Machine-learning estimates, not calculations

{"compound": "quartz-type GeO2", "system": "B in interstitial configuration in the +3 charge state", "method": "ML-estimated r2SCAN", "hopping barrier for long-range diffusion [eV]": 0.75}